Note: every value here is a machine-learned estimate of the named method's result; none was calculated or measured. Some random noise has been added.

For a pair made of a Pd-on-Hf substitution and a Se-on-O substitution (PdHf–SeO) in hafnium(IV) oxide (HfO<sub>2</sub>) (Pca2<sub>1</sub>, No. 29), we find the estimated DFT-HSE06 binding energy E<sub>b</sub> (neutral defects, energy cost of separating the pair) to be 2.4 eV.
The binding energy of the complex (isolated defects minus complex) for neutral defects obtained with estimated DFT-HSE06 for the (Br_{S} + W_{i}) complex in 2H-WS2 is 0.1 eV.
This section concerns the scandium-tungsten pair (Sc(i)–W(Al)) in theta-aluminum oxide, whose E_bind for neutral pair from neutral constituents (energy cost of separating the pair) in estimated DFT-HSE06 is 0.5 eV.
Applied to Ti3Cu4 on Ge (100) with the Cu_i defect at the interface (remark: an idealized interface), estimated DFT-r2SCAN gives the best-site segregation energy as -1.5 eV.
As for the complex formed by vanadium at a substitutional site and Na at a substitutional site in Si, the binding energy (positive if they attract) (between neutral defects) with estimated DFT-HSE06 comes out at 3.1 eV.
Modelling Pt on Ga's site next to vanadium on Ga's site in zinc-blende GaP (F-43m) with estimated DFT-HSE06, one finds that the binding energy (positive if they attract) (between neutral defects) is about 0.98 eV.
When a film of Sb (0001) on delafossite-type PdCoO2 (01-12) with oxygen at a dose of 1.2e15 cm^-2 at the interface (remark: not checked against measurements) is treated with estimated DFT-r2SCAN, the relaxed work of adhesion is 0.94 J/m2.
Using estimated DFT-HSE06, we find that the pair binding strength (energy by which the neutral pair lies below its separate neutral constituents) for the P_Mo substitutional defect as a nearest neighbour of an extra hafnium atom on the monolayer in 1L MoTe2 is 4.0 eV.
Next is the P_Zr–Ni_i pair in monoclinic zirconia (P2_1/c, No. 14), where estimated DFT-HSE06 puts the pair binding energy for neutral pair from neutral constituents (isolated defects minus complex) at 1.9 eV.
Evaluating the E_bind (energy released on pairing) for neutral defects for the Se(O)–Ru(i) center in hexagonal La2O3 (P-3m1, no. 164) with estimated DFT-HSE06 gives -0.7 eV.
The estimated DFT-r2SCAN prediction for the segregation energy (minimum dopant energy over interface sites minus its energy within the semiconductor) of germanium at a site normally held by Si at the buried interface of ZrW2-covered Si (100) (remark: an idealized interface) is about 0.1 eV.
For a substitutional aluminum atom at an interface site in the TaSn2/SiGe (100) stack (remark: an idealized interface), the segregation energy per atom (most stable interface position minus a position inside the semiconductor) expected from estimated DFT-r2SCAN is -0.7 eV.
